Calculated results with some random noise added

At the approximate HSE06 level, the C_Si-C_i pair in 4H-SiC shows a ε(+1/0) − E_V of 1.57 eV.